# Machine-learning estimates for materials that may not exist (not simulated directly)

[ML-r²SCAN] monoclinic Ca4Si6PdRh3Au2 (No. 12): interband ε2 (1 eV) = 34
[ML-r²SCAN] hexagonal MgZr6Sn (No. 187): interband ε2 (1 eV) = 52